Machine-learning estimates, not calculations

| Compound | Symmetry | Case | Theory | Remark | Transition level ε(-1/-2) measured from the VBM [eV] |
|---|---|---|---|---|---|
| HfO2 | Pca21 | Y on Hf's site next to a vacancy of Hf | ML-predicted DFT-HSE06 | shallow levels aren't counted | 1.89 |
| α-quartz O2Si | #154 | Be(Si)-S(O) | ML-DFT-HSE06 | shallow levels aren't counted | 4.65 |